A fitted model's guesses for materials that may not exist

When an orthorhombic MgB$_{4}$(001)/orthorhombic perovskite GdGaO$_{3}$(110) junction is calculated with ML-r2SCAN+rVV10 (remark: this method failed a lab check), the work of separation is 2.3 J/m2.
When monolayer PdS2 on Ni(111) is calculated with ML-r2SCAN+rVV10 with HSE06 band edges (remark: this method failed a lab check), the Schottky barrier to the conduction band is 0.8 eV.
We ran ML-DFT-r2SCAN on Gd2Bi2Ti3O12 (space group Pc) and found that its elastic shear modulus is 70 GPa.
When ThMn12-type YCo$_{12}$ is calculated with ML-DFT-PBEsol, the room-temperature resistivity is 13 μΩ·cm.